A fitted model's guesses for possibly hypothetical materials

Cr5AuRu2 in C222 by ML-r2SCAN -> ρ × λ (worst axis) 33.2 ×10⁻¹⁶ Ω m²
Ca8Pd5Au in I-4 by ML-r2SCAN -> ρ × λ (worst axis) 28.2 ×10⁻¹⁶ Ω m²